Values estimated by a neural network for real and hypothetical materials:

formula & space group & system & theory & formation energy E$_f$ [eV] \\
\hline
SnSr$_3$SeTe$_3$ & R3m, no. 160 & neutral missing selenium atom, selenium chemical potential at its upper limit & ML-DFT-r2SCAN & 4.26 \\
AcSc(BO3)2 & R-3 & neutral Sc vacancy, Sc-rich & ML-DFT-r2SCAN & 15.13 \\